Calculated results with some random noise added

HfZrO4 (Pc), Y substituting for Zr with the Y_Hf substitutional defect as its nearest neighbour, an ordered alloy / approximate HSE06 (remark: the host may rearrange around Y_Hf–Y_Zr(+2); the host may rearrange around Y_Hf(+1); the host may rearrange around Y_Zr(+1)) / energy released by the reaction Y_Hf(+1) + Y_Zr(+1) → Y_Hf–Y_Zr(+2): 0.43 eV
InGaAs2 (P-4m2), Be migration by the interstitial mechanism, ordered zinc-blende, charge +2 / approximate r2SCAN / energy barrier for diffusion (excluding formation) (within the (0 0 1) plane): 0.92 eV
silicon, interstitial H in the first coordination shell of substitutional Au on the Si site / approximate HSE06 / binding energy (positive if they attract) (Au_Si(0) + H_i(+1) → Au_Si–H_i(+1)): 0.82 eV
quartz-type GeO2, Y-on-Ge substitution directly beside N at a site normally held by O / approximate HSE06 (remark: N_O–Y_Ge can rearrange into a lower defect) / position of the 0/-1 level above the VBM: 3.45 eV
cubic BN, Ga on the B site paired with a B vacancy carrying total charge -3 / approximate r2SCAN / migration energy (in all three dimensions): 3.13 eV
anatase TiO2, Al_Ti-Mg_Ti complex / approximate HSE06 (remark: the host may rearrange around Al_Ti–Mg_Ti(0)) / 0/-3 transition level relative to the CBM (downward): 2.26 eV
hafnon, HfSiO4, B on Si's site next to Y on Hf's site / approximate HSE06 / transition level below conduction band (0/-1): 5.51 eV
hexagonal La2O3, Hf_La-O_i pair / approximate HSE06 (remark: the host may rearrange around Hf_La–O_i(-3)) / binding energy (positive if they attract) (Hf_La(-1) + O_i(-2) → Hf_La–O_i(-3)): 0.63 eV
monoclinic HfO2 (P21/c), complex of a Si_Hf substitution and interstitial F / approximate HSE06 (remark: Si_Hf–F_i(+2) can rearrange into a lower defect; Si_Hf–F_i can rearrange into a lower defect; the host may rearrange around Si_Hf–F_i(+2); F_i(+1) can rearrange into a lower defect; F_i can rearrange into a lower defect) / binding energy for Si_Hf(+1) + F_i(+1) → Si_Hf–F_i(+2): 0.59 eV
baddeleyite (ZrO2), O monovacancy next to a vacant Zr site / approximate HSE06 (remark: the host may rearrange around v_O–v_Zr(+1); the host may rearrange around v_Zr(-1); v_Zr can rearrange into a lower defect) / stabilization energy of the pair in v_O(+2) + v_Zr(-1) → v_O–v_Zr(+1): 1.15 eV
In2O3 (Ia-3), Na migration by the interstitial mechanism, bixbyite, charge +1 / approximate r2SCAN / energy barrier for diffusion (excluding formation) (in all three dimensions): 1.48 eV
β-Ga2O3 (C2/m), one Si atom in place of a host Ga atom as a nearest neighbour of Ca occupying one Ga site / approximate HSE06 / depth of the +1/0 level below the CBM: 3.18 eV